Machine-learning estimates for known or invented materials (not calculations).

When KTl2H7 in Cmmm, no. 65 is calculated with ML-r2SCAN, the electron mass (along c) is 0.33 m_e.
When SrAgSBr in R-3m, no. 166 is calculated with ML-r2SCAN+rVV10, the electron mass (along c) is 0.54 m_e.
We ran ML-r2SCAN on HgGaCeS4 in I-4 and found that its electron mass (along c) is 0.94 m_e.
When RbInH30C22N8 in P-1, no. 2 is calculated with ML-r2SCAN+rVV10, the electron mass (along c) is 5.9 m_e.
We ran ML-r2SCAN+rVV10 on CaAgSeBr in R-3m, no. 166 and found that its electron mass (along c) is 0.47 m_e.
We ran ML-r2SCAN on Mg3(BO3)2 (magnesium orthoborate) in R-3c, no. 167 and found that its electron mass (along c) is 0.43 m_e.
When Ba2AgAuS5F5 in Pcca, no. 54 is calculated with ML-r2SCAN, the electron mass (along c) is 4.9 m_e.
We ran ML-r2SCAN+rVV10 on K2LiRhI6 in C2, no. 5 and found that its electron mass (along c) is 1.33 m_e.
We ran ML-r2SCAN+U on K2TiO3 (potassium metatitanate) in Cmcm, no. 63 and found that its electron mass (along c) is 0.90 m_e.
When KZrF5 in P-1, no. 2 is calculated with ML-r2SCAN+rVV10, the electron mass (along c) is 7.7 m_e.
We ran ML-r2SCAN on Mn2ThS4 in Pnma and found that its electron mass (along c) is 1.34 m_e.
When Na6PdF8 in P-31m is calculated with ML-r2SCAN, the electron mass (along c) is 20.8 m_e.
When K4Ru2OCl10 (potassium μ-oxo-bis(pentachlororuthenate(IV))) in I4/mmm, no. 139 is calculated with ML-r2SCAN+rVV10, the electron mass (along c) is 13.2 m_e.
We ran ML-r2SCAN+rVV10 on CsKGa2Br8 in R-3, no. 148 and found that its electron mass (along c) is 0.55 m_e.
We ran ML-r2SCAN on Nb2OsPtSn2 in I-42d, no. 122 and found that its electron mass (along c) is 0.49 m_e.
We ran ML-r2SCAN on Sr3MgPa2N6 in C2/m, no. 12 and found that its electron mass (along c) is 0.55 m_e.
We ran ML-r2SCAN on Ca4PrO(LaO3)3 in Cm, no. 8 and found that its electron mass (along c) is 1.15 m_e.
We ran ML-r2SCAN+U on MgFeAl6Si2O12(SbO3)2 in Pmc21, no. 26 and found that its electron mass (along c) is 1.31 m_e.
When Ca2LaGaTe5 in C2/c, no. 15 is calculated with ML-r2SCAN+rVV10, the electron mass (along c) is 0.42 m_e.
When Li2Bi2SeO3 in P3, no. 143 is calculated with ML-r2SCAN, the electron mass (along c) is 0.70 m_e.
We ran ML-r2SCAN on La2Hf2O5Se2 in I4/mmm, no. 139 and found that its electron mass (along c) is 4.0 m_e.
We ran ML-r2SCAN on CaHI (calcium hydride iodide) in P-3, no. 147 and found that its electron mass (along c) is 1.15 m_e.
When GeIn2SnO6 in R3, no. 146 is calculated with ML-r2SCAN+U, the electron mass (along c) is 0.43 m_e.
When Sr2Sb2O7 (strontium pyroantimonate) in P-1, no. 2 is calculated with ML-r2SCAN, the electron mass (along c) is 0.42 m_e.
We ran ML-r2SCAN on Mg5Ta4O15 in P-3m1, no. 164 and found that its electron mass (along c) is 2.9 m_e.
When KCa9As2S4Cl5 in I4/mmm, no. 139 is calculated with ML-r2SCAN, the electron mass (along c) is 0.90 m_e.
When SnIn2Cl4 in Pbam, no. 55 is calculated with ML-r2SCAN+rVV10, the electron mass (along c) is 0.31 m_e.
We ran ML-r2SCAN on CePaTaZnO8 in P-4, no. 81 and found that its electron mass (along c) is 35 m_e.
We ran ML-r2SCAN+rVV10 on RbLiAl2Br8 in R-3 and found that its electron mass (along c) is 0.41 m_e.
We ran ML-r2SCAN+rVV10 on CaAsSeO2 in C2/m, no. 12 and found that its electron mass (along c) is 0.71 m_e.
We ran ML-r2SCAN+rVV10 on RbTlBr4 in Pnna, no. 52 and found that its electron mass (along c) is 0.60 m_e.
We ran ML-r2SCAN+rVV10 on Ba3GeSe4 in Pmm2 and found that its electron mass (along c) is 0.69 m_e.